Machine-learning estimates, not calculations

Calculations on Lu(10-11)/NaH(100) with surrogate r²SCAN+rVV10 (remark: this method failed a lab check: work of separation) yield a work of separation of 1.1 J/m². With surrogate r²SCAN+rVV10, we obtain for Sb(0001)/NaF(100) (remark: this method failed a lab check: work of separation) a work of separation of 0.22 J/m². With surrogate r²SCAN+rVV10, we obtain for Zr5Ge3(10-10)/Ru(10-10) a work of separation of 4.84 J/m². Calculations on Pmn21 WTe2(001) on P-3m1 BaMg2Bi2(10-11) with surrogate r²SCAN+rVV10 (remark: this method failed a lab check: work of separation) yield a work of separation of 0.39 J/m². With surrogate r²SCAN+rVV10, we obtain for Au(001) bonded to orthorhombic perovskite-type CaTiO3(100) (remark: this method failed a lab check: a work of adhesion's change between two substrates) a work of separation of 0.77 J/m². With surrogate r²SCAN+rVV10, we obtain for ZnGeP2(100)/CaO(100) a work of separation of 0.48 J/m². With surrogate r²SCAN+rVV10, we obtain for TmAu(100)/TaON(100) (remark: this method failed a lab check: work of separation) a work of separation of 2.92 J/m². With surrogate r²SCAN+rVV10, we obtain for P63/mmc NiAs(10-10) on P21/c Mg3P2O8(011) (remark: this method failed a lab check: work of separation) a work of separation of 0.35 J/m². Calculations on Co2Si(001)/InF3(11-20) with surrogate r²SCAN+rVV10 (remark: this method failed a lab check: work of separation) yield a work of separation of 1.4 J/m². With surrogate r²SCAN+rVV10, we obtain for P6/mmm YSi2(10-11) on I41/a CaWO4(001) (remark: this method failed a lab check: work of separation) a work of separation of 0.54 J/m². With surrogate r²SCAN+rVV10, we obtain for Pm-3n Mo3Ge(100) on P4/nmm ZrS(001) a work of separation of 2.03 J/m². Calculations on RuAl(110)/PtGeSe(010) with surrogate r²SCAN+rVV10 (remark: this method failed a lab check: work of separation) yield a work of separation of 1.93 J/m². With surrogate r²SCAN+rVV10, we obtain for IrO2(100)/Ar(111) (remark: this method failed a lab check: work of separation) a work of separation of 0.24 J/m². With surrogate r²SCAN+rVV10, we obtain for Nb4AlC3(0001)/BaPbO3(110) (remark: this method failed a lab check: work of separation) a work of separation of 4.21 J/m². Calculations on P4/mmm MnPd(001) on Pm-3m BaSnO3(110) with surrogate r²SCAN+rVV10 (remark: this method failed a lab check: work of separation) yield a work of separation of 2.44 J/m². With surrogate r²SCAN+rVV10, we obtain for NdPt2(100)/rhombohedral MoS2(0001) (remark: this method failed a lab check: work of separation) a work of separation of 1.2 J/m². With surrogate r²SCAN+rVV10, we obtain for BaAg5(0001)/Pr(0001) a work of separation of 1.95 J/m². Calculations on P21/m HfTe3(001) on C2/m Nb2Se(001) with surrogate r²SCAN+rVV10 yield a work of separation of 0.73 J/m². Calculations on CrB(021)/Ta2Ni(110) with surrogate r²SCAN+rVV10 yield a work of separation of 7.14 J/m². Calculations on Zr(0001) bonded to Ti-terminated Mn5Si3-type Ti5Si3(10−11) with surrogate r²SCAN+rVV10 (remark: this method has passed no lab check, and failed one on pairs that react) yield a work of separation of 3.65 J/m². Calculations on WB(112)/cubic GaN(100) with surrogate r²SCAN+rVV10 (remark: this method failed a lab check: work of separation) yield a work of separation of 4.69 J/m². With surrogate r²SCAN+rVV10, we obtain for Cu(001) bonded to W-terminated tungsten carbide-type WC(0001) (remark: this method has passed no lab check, and failed one on pairs that react) a work of separation of 4.48 J/m². Calculations on Y2BiO2(001)/SrHg(100) with surrogate r²SCAN+rVV10 yield a work of separation of 2.47 J/m². Calculations on Sb(0001) on NbC(001) (rock salt structure) with surrogate r²SCAN+rVV10 (remark: this method has passed no lab check, and failed one on pairs that react) yield a work of separation of 0.71 J/m². Calculations on HfH2(112)/V3Ge(100) with surrogate r²SCAN+rVV10 yield a work of separation of 3.95 J/m². With surrogate r²SCAN+rVV10, we obtain for Ta(110) bonded to SiO2(101) (α-cristobalite type) (remark: this method failed a lab check: a work of adhesion's change between two substrates) a work of separation of 0.88 J/m². With surrogate r²SCAN+rVV10, we obtain for I4/mmm La2BiO2(101) on Fd-3m ZrW2(100) a work of separation of 2.71 J/m². With surrogate r²SCAN+rVV10, we obtain for Ti2InN(10-10)/HfTe2(0001) a work of separation of 0.74 J/m². Calculations on Mn2Au(001)/AlNbO4(20-1) with surrogate r²SCAN+rVV10 (remark: this method failed a lab check: work of separation) yield a work of separation of 1.15 J/m². Calculations on LaPd3(100)/LiF(100) with surrogate r²SCAN+rVV10 (remark: this method failed a lab check: work of separation) yield a work of separation of 0.53 J/m². Calculations on Cu15Si4(110)/ZrTe(10-10) with surrogate r²SCAN+rVV10 yield a work of separation of 1.2 J/m². With surrogate r²SCAN+rVV10, we obtain for Mo2N(001)/InAs(110) (remark: this method failed a lab check: work of separation) a work of separation of 1.49 J/m².